| Formula | Space group | Method | Absorptive part of the interband relative permittivity at 3 eV |
|---|---|---|---|
| Zn3NbHf2 | P4/mmm | ML-r2SCAN | 17 |
| Zn2AuTi | C222_1 | ML-r2SCAN | 14 |
| MgGa3Ru4 | Pmmm | ML-r2SCAN | 12 |
| Ca4NHf | P2/m | ML-r2SCAN+rVV10 | 3.3 |
| Au3AgCa | P2_1/m | ML-r2SCAN | 5.5 |
| SnCoAgO6 | P312 | ML-r2SCAN+U | 4.7 |
| Pt9Ti2Ca | P4/mmm | ML-r2SCAN | 24 |
| Fe8Sc3P8 | P4/mmm | ML-r2SCAN | 13 |
| PdNi4Sc | F-43m | ML-r2SCAN | 12 |
| AuPd3La2Te4 | P-4m2 | ML-r2SCAN | 11 |
| Ga3RuSr | I4mm | ML-r2SCAN | 9 |
| Rh5TaSc4 | Cmmm | ML-r2SCAN | 9 |